Task: estimate the ML-DFT (r2SCAN) result for Dy3YSb12Se24 (Pm).
Answer: average linear thermal expansion coefficient at 300 K 14 10⁻⁶/K

Task: estimate the ML-r2SCANh result for AmBi₁₇Lu₆O₃₆ (americium bismuth lutetium oxide) (P1).
Answer: E_f -1.9 eV per atom

Task: estimate the ML-r2SCAN+rVV10 with HSE06 band edges result for tetragonal ZnSiAs₂(100) grown on tetragonal BiOF(001).
Answer: valence band lineup (ZnSiAs₂ measured from BiOF) 3.0 eV

Task: estimate the ML-DFT (r2SCAN) result for 31.6In₂O₃-53.9SnO₂-14.5SiO₂ glass (mol%) (remark: a learned potential made the glass).
Answer: static dielectric constant ε0 14

Q: What does ML-r2SCAN with HSE06's shift give for La₂₇Ge₂₇S₃₃Te₁₃ glass (remark: a learned potential made the glass; this method failed a lab check)?
A: The estimated optical gap E_opt from Tauc extrapolation is 1.6 eV.

Q: What does ML-HSE06+SOC give for the InₓGa₁₋ₓAs (x = 0.125)/AlₓGa₁₋ₓAs (x = 0.4375) heterojunction on InP(001) (remark: this method failed a lab check)?
A: The valence band lineup (In₀.₁₂₅Ga₀.₈₇₅As measured from Al₀.₄₃₇₅Ga₀.₅₆₂₅As) is 0.2 eV.

Q: What does ML-r2SCAN+rVV10 give for C16H10FNOCl (P-1)?
A: The me* is 5 m_0.

Task: estimate the ML-r2SCAN+rVV10 result for Lu₅₇H₃₆C₇ glass (1.992 g/cm3) (remark: a learned potential made the glass).
Answer: energy of formation ΔEf -0.6 eV per atom

Task: estimate the ML-DFT (r2SCAN) result for Mg₃Ti₂Al₄ intermetallic (C2/m).
Answer: modulus of rigidity 48 GPa

Task: estimate the ML-DFT (r2SCAN) result for Ca₄Se₃Te (P4̄3m).
Answer: modulus of rigidity 4.8 GPa

Task: estimate the ML-r2SCAN with hybrid band edges result for the GaN–a-Hf₀.₉La₀.₁O₁.₆₇N₀.₁₉ interface (remark: a learned potential made the glass; this method failed a lab check).
Answer: conduction-edge offset (barrier for electrons) 1.6 eV

Task: estimate the ML-DFT (r2SCAN) result for the (010) surface plane of CeTi₃O₈ (cerium titanium oxide) (P1̄) (from the bulk band edges).
Answer: ionization energy 7.4 eV